ML-r²SCAN predicts that glassy TiMoScW (atomic ratio Ti:Mo:Sc:W = 49:32:15:4) (remark: a learned potential made the glass) has a ΔE_form of 0.17 eV per atom.

ML-r²SCAN+rVV10 gives Zr–Mg–Si–Ba–O–N glass (21.3 at.% Zr, 10 at.% Mg, 6.3 at.% Si, 4.2 at.% Ba, 35.5 at.% O and 22.7 at.% N) (remark: a learned potential made the glass) a ΔE_form of -2.58 eV per atom.

ML-r²SCAN+rVV10 gives Al25.4Ta10.4O64.2 glass (remark: a learned potential made the glass) a ΔE_form of -3.15 eV per atom.

ML-r²SCAN+rVV10 predicts that amorphous In32Si19Se49 (remark: a learned potential made the glass) has a ΔE_form of -0.36 eV per atom.

ML-r²SCAN+rVV10 predicts that Ti9.1Si9.4Ge8.8Ta5.2O67.5 glass (remark: a learned potential made the glass) has a ΔE_form of -2.71 eV per atom.

ML-r²SCAN+rVV10 predicts that Si28.7Hf4.7O66.7 glass (remark: a learned potential made the glass) has a ΔE_form of -3.05 eV per atom.

ML-r²SCAN predicts that glassy FeWB (atomic ratio Fe:W:B = 62:9:29) (remark: a learned potential made the glass) has a ΔE_form of 0.04 eV per atom.

ML-r²SCAN predicts that non-crystalline P-B-Ni (36 at.% B and 19 at.% Ni, balance P) (remark: a learned potential made the glass) has a ΔE_form of -0.05 eV per atom.